Estimates, from a fitted model

ML-estimated bandgap [eV]
KGeAuSe₀.₆S₂.₄: 2.30
SrAlI₃ (strontium aluminum iodide): 3.19
Cd0.6Cr2Hg0.4Se4: 0.94
Cr₂GePbSe₆: 0.79
Cs₂GeP₂Se₆: 1.88
BaPd0.15Cu0.85SF: 2.66
Tb₂HfS₅ (terbium hafnium sulfide): 1.48
In0.34Ga0.66As: 0.97
Cd₃Cu₆Si₂P₆S₂₂: 2.45
InN₀.₉Br₀.₁: 1.46
ScAgAs₀.₀₂P₁.₉₈Se₆: 1.58
KAsS₂: 2.23
Li₂EuSnS₄ (lithium europium tin sulfide): 2.25
PtSe₃ (platinum selenide): 0.86
BaSc₃AgTe₆ (barium scandium silver telluride): 0.82
BaNa₀.₂CrP₁.₈O₈: 1.94